Compound; Symmetry; System; Functional; Remark; Result
K2NaAgWNCl7; P21/c; -; ML-r²SCAN+rVV10; without LO-TO splitting; maximum zone-center phonon frequency (no LO-TO splitting) 889 cm^-1
Sc2RhPd3; P63/mmc; -; ML-r²SCAN; -; plasma frequency ω_p 3.34 eV
SrMnHf2N4; Cmcm; -; ML-r²SCAN; -; plasma frequency ω_p 1.55 eV
hexagonal TaSi2(10-10)/cubic ZrO2(110) Schottky contact; -; -; ML-r²SCAN+rVV10 with HSE06 band edges; this method failed a lab check; Schottky barrier height for electrons 1.01 eV
GaAs0.9375P0.0625/In0.875Al0.125P on GaAs(001); -; -; ML-HSE06 + spin-orbit coupling; this method failed a lab check; E_c(In0.875Al0.125P) - E_c(GaAs0.9375P0.0625) 0.00 eV
K2Li2CeS4; C2/m; K vacancy, in the growth that favours it most; ML-r²SCAN+rVV10 with HSE06 band edges; further charges may be stable; defect formation energy with E_F halfway between the VBM and CBM 0.78 eV
TiSnO3; P21/m; Cl substitutional on O (Cl_O); ML-HSE06; further charges may be stable; (+/0) defect level above the top of the valence band 2.02 eV
Ga4ZrTiSe10; P1; (001) surface; ML-r²SCAN+rVV10; -; γ_surf 0.23 J m⁻²